According to ML-DFT-r2SCAN, CaZn$_{4}$ [No. 139] has a Debye temperature of 240 K.